Rough figures, taken from calculations and perturbed at random

monoclinic HfO2 (P21/c), substitutional N on the O site as a nearest neighbour of Ta on the Hf sublattice by approximate HSE06 => -1/-2 charge-state transition energy above the VBM 5.2 eV
quartz-type GeO2, nearest-neighbour pair of Al substituting for Ge and the N_O substitutional defect by approximate HSE06 (remark: Al_Ge–N_O(+2) has rearranged away from the named sites; the host may rearrange around Al_Ge–N_O(+2); the host may rearrange around N_O(+2)) => energy gain upon Al_Ge(0) + N_O(+2) → Al_Ge–N_O(+2) 2.26 eV
α-Al2O3, substitutional Ge on the Al sublattice paired with an Y_Al substitution by approximate HSE06 (remark: Ge_Al–Y_Al(-3) may not be converged; some electrons of Ge_Al–Y_Al(-3) may be the host's own; some electrons of Ge_Al(-3) may be the host's own) => pair binding energy at total charge -3 0.83 eV
alpha-quartz SiO2 (P3221), P at a site normally held by Si next to Mg at a site normally held by Si by approximate HSE06 (remark: the host may rearrange around Mg_Si(0)) => binding energy in the neutral charge state 6.32 eV
wurtzite AlN, B_Al-S_N complex by approximate HSE06 => charge-neutral pair binding energy 0.92 eV
β-Ga2O3, N substituting for O paired with substitutional Zn on the Ga sublattice by approximate HSE06 => neutral binding energy 1.14 eV
hexagonal La2O3 (P-3m1), Al_La-Si_La complex by approximate HSE06 => binding energy evaluated at the host's own trapped hole's level -0.06 eV
silicon, Ni atom at an interstitial site beside Ga in place of one Si atom by approximate HSE06 (remark: at or just beyond a band edge in HSE06) => ε(+1/0) measured down from the conduction band edge 0.96 eV
2H-WSe2 (P63/mmc), nearest-neighbour configuration of an interstitial H atom and the O_Se substitutional defect by approximate HSE06 => Fermi-level-dependent binding energy at the conduction band's bottom -0.19 eV
monoclinic ZrO2 (P21/c), N at an O site beside N at an O site by approximate HSE06 => energy of the +2/+1 transition above the valence band top 2.26 eV
ZB InP, vacant P site beside substitutional C on the P sublattice by approximate HSE06 => pair binding energy at total charge +2 0.8 eV
bulk hexagonal BN, Cr_int(+1), unpaired electrons: 5 by approximate r2SCAN => migration barrier (within the (0 0 1) plane) 0.22 eV